The following values are all machine-learning estimates of the named functional's results, rather than calculations or measurements. Some random noise has been added.

For a vacant site bordered by two Ga in substitutional positions in Ge with an extra H atom between lattice sites attached (remark: all defects neutral), we find the surrogate HSE06 interstitial-to-cluster binding energy to be about 2.4 eV.
Within surrogate r2SCAN, the impurity-modified work of separation for Cu(001) bonded to V-ended V2AlC(0001) (211 MAX type) with O at 3.0 atoms per nm² in between (remark: not checked against measurements) comes to about 2.7 J/m^2.
The surrogate HSE06 number for the association energy (> 0 is attractive) for neutral defects of interstitial Cu next to interstitial S in zinc-blende SiGe (F-43m, an ordered alloy) is 1.2 eV.
Surrogate HSE06 binding energy (positive = bound) for neutral pair from neutral constituents for the indium–selenium complex (In_Si–Se_C) in 4H-silicon carbide: about 3.0 eV.
For Vac<sub>Al</sub>-Ni<sub>i</sub> in rhombohedral perovskite lanthanum aluminate, surrogate HSE06 gives the binding energy E<sub>b</sub> for neutral defects (energy released on pairing) as 7.96 eV.
System: the Nb–Ti complex (Nbᵢ–Tiᵢ) in α-germanium; functional: surrogate HSE06; pairing energy for neutral defects (energy released on pairing): about 1.3 eV.
For the (Bi_C–Ti_i) defect complex in diamond (carbon), surrogate HSE06 gives the binding energy of the complex (positive = bound) for neutral defects as 2.2 eV.
